Surrogate-model predictions

## 3C-SiC (F-43m), Ge on Si's site next to interstitial vanadium (V, which isn't a vacancy)
surrogate HSE06 results
pair binding energy (neutral defects, energy released on pairing): -0.01 eV

## θ-Al2O3 (C2/m), nearest-neighbor pair of interstitial Cl and substitutional Te on the O sublattice
surrogate HSE06 results
binding energy of the +4 complex: -0.12 eV